Surrogate-model predictions.

Be4B12As3H15 (Amm2) | ML-r2SCAN | estimated electronic band gap: 3.00 eV
La4O3N (Pm-3m) | ML-r2SCAN | estimated electronic band gap: 0.00 eV